ML estimates for known or invented materials (not simulated directly).

Q: What does ML-r2SCAN+rVV10 give for K2CdSiSe3O [No. 8]?
A: The 44 component of the elastic stiffness tensor in Voigt notation is 13.1 GPa.

Task: estimate the ML-r2SCAN and r2SCAN+rVV10 result for MgBe3Se4 [No. 215].
Answer: phonon contribution to the static permittivity 2.28

Q: What does ML-r2SCAN + spin-orbit coupling give for Zn2SbCl [No. 122]?
A: The SOC-corrected r2SCAN band gap is 1.43 eV.

Task: estimate the ML-DFT-r2SCAN result for Ba3Ru2O9 [No. 166].
Answer: net magnetization 0.130 T

Task: estimate the ML-r2SCAN+rVV10 result for Ge24H26N4Ni2O16 [P-1].
Answer: 12 component of the elastic stiffness tensor in Voigt notation 13 GPa

Q: What does ML-DFT-r2SCAN give for ScOs7 [I-42d]?
A: The reflectance at 550 nm is 64.1 %.

Q: What does ML-DFT-r2SCAN give for CoPt8Al2 [No. 12]?
A: The net magnetic moment μ is 0.254 μ_B/atom.

Task: estimate the ML-r2SCAN with HSE06 band edges result for Nb on Zr's site in Hf3ZrO8 [P1] (remark: further charges may be stable).
Answer: donor level (1+/0) below Ec 2.17 eV